## YVSi2 (P2_1, monoclinic)
ML-DFT-r2SCAN results
magnitude of the spin polarization at the Fermi level: 1 %

## AgFe3Zr2 (P6_3/mmc, hexagonal)
ML-DFT-r2SCAN results
CIELAB lightness: 80